compound  symmetry  functional  reflectance at a wavelength of 633 nm [%]
BaNiIn4  #63  ML-r2SCAN  67.3
Ca3Ni6RhB2  R-3m  ML-r2SCAN  58.4